Mn2RuSn (space group Pmmn) | ML-DFT (r2SCAN) | incompressibility: 124 GPa
KGeAs₄ (space group Pnma) | ML-DFT (r2SCAN) | incompressibility: 22.4 GPa
ReIrAl₅ (space group P4/mmm) | ML-DFT (r2SCAN) | incompressibility: 157 GPa
BaSrPdPt (space group Amm2) | ML-DFT (r2SCAN) | incompressibility: 43.5 GPa
BiMg₇O₃F₁₃ (space group P1) | ML-r²SCAN+rVV10 | incompressibility: 99 GPa
Ba₂Sr₃Al₃Si₄ (space group P6̄2m) | ML-DFT (r2SCAN) | incompressibility: 44.8 GPa
MnCoAu₁₆ (space group P4₂/mnm) | ML-DFT (r2SCAN) | incompressibility: 149 GPa
ordered EuCu₂Si₀.₅Ge₁.₅ (space group Pmmm) | ML-DFT (r2SCAN) | incompressibility: 91 GPa
Sc₅Ru₄Ga (space group P4/mmm) | ML-DFT (r2SCAN) | incompressibility: 131 GPa
Ba₂Zr₃In₄Ni₁₂ (space group R3m) | ML-DFT (r2SCAN) | incompressibility: 84 GPa
Ag₂HgO₂ (space group Immm) | ML-r²SCAN+U | incompressibility: 65 GPa
C₆H₄Cl₂N₂NiO (space group P2/c) | ML-r²SCAN+rVV10 | incompressibility: 24.1 GPa
Sc₃Mn₃Cr₃O₄F₁₇ (space group P1̄) | ML-r²SCAN+U | incompressibility: 102 GPa
Ag₂MnSe₃S (space group Pc) | ML-DFT (r2SCAN) | incompressibility: 50.2 GPa
Al₃In₂Ni₄Ag₆Te₅ (space group P6̄m2) | ML-r²SCAN+rVV10 | incompressibility: 72 GPa
HfZr₂Sc (space group Cmcm) | ML-DFT (r2SCAN) | incompressibility: 85 GPa
GaScB (space group Fmmm) | ML-r²SCAN+rVV10 | incompressibility: 126 GPa
Fe6MgYN2 (space group C2/m) | ML-r²SCAN+rVV10 | incompressibility: 144 GPa
Hf₂GaSi₂Au (space group R3̄m) | ML-DFT (r2SCAN) | incompressibility: 135 GPa
Lu₂GeO₅ (space group C2/c) | ML-DFT (r2SCAN) | incompressibility: 108 GPa
CaLi₂TiS₄ (space group I4̄2m) | ML-DFT (r2SCAN) | incompressibility: 41.8 GPa
U8Mn9Be3Os14 (space group Im-3m) | ML-DFT (r2SCAN) | incompressibility: 186 GPa
EuZr₄Nb₃P₄ (space group R3̄m) | ML-DFT (r2SCAN) | incompressibility: 134 GPa
MgNbON (space group P6₃mc) | ML-DFT (r2SCAN) | incompressibility: 230 GPa
FeF5 (space group C2/c) | ML-r²SCAN+rVV10 | incompressibility: 20.7 GPa
Zn₆Ga₄Pt₉O (space group Cmmm) | ML-DFT (r2SCAN) | incompressibility: 183 GPa
rubidium metatitanate (space group Pnma) | ML-r²SCAN+U | incompressibility: 43.8 GPa
Y₃Ti₃Si₇Ni₈Ir₈ (space group Cmmm) | ML-DFT (r2SCAN) | incompressibility: 209 GPa
YLuMn₃Co₃ (space group Cmcm) | ML-DFT (r2SCAN) | incompressibility: 94 GPa
Cu₂Al (space group Pnma) | ML-DFT (r2SCAN) | incompressibility: 145 GPa
ordered Ta₀.₅Nb₀.₅SiNi (space group P2) | ML-DFT (r2SCAN) | incompressibility: 220 GPa
ScVAl₂ (space group P4/mmm) | ML-DFT (r2SCAN) | incompressibility: 92 GPa